{"formula": "amorphous 49.1SiO2-19.8Nb2O5-31.1MgO (mol%)", "xc": "ML-r2SCAN+rVV10", "remark": "a learned potential made the glass", "density (d) [g cm⁻³]": 3.40}